- hexagonal AuSi in P6_3/mmc: ML-r2SCAN energy of formation 0.2 eV per atom
- rhombohedral Re2Tc in R-3m: ML-r2SCAN energy of formation 0.0 eV per atom
- rhombohedral CsYAc2Sb2Te2 in R-3m: ML-r2SCAN+rVV10 energy of formation -1.6 eV per atom
- hexagonal Np4InC2As in P-6m2: ML-r2SCAN energy of formation -0.5 eV per atom
- triclinic AgSn8W7O32 in P1: ML-r2SCAN energy of formation -1.9 eV per atom
- Y4Ti6Cr3BiO21 in Pbam: ML-r2SCAN+U energy of formation -3.2 eV per atom
- hexagonal La2IrGaGe2 in P-6m2: ML-r2SCAN energy of formation -0.9 eV per atom
- cubic Ag2Rh2O7 in Fd-3m: ML-HSE06 energy of formation -0.3 eV per atom